Surrogate-model predictions

surrogate r2SCAN predicts that the +1 state of O-site P with an adjacent O vacancy in SiO2 [P3221] (α-quartz) has a rate-limiting migration barrier of 3.92 eV.